Surrogate-model predictions

1. 4H-SiC, barium-beryllium pair (BaSi–BeC): ML-predicted HSE (remark: shallow levels aren't counted) (+/2+) thermodynamic transition level above the valence band edge 0.26 eV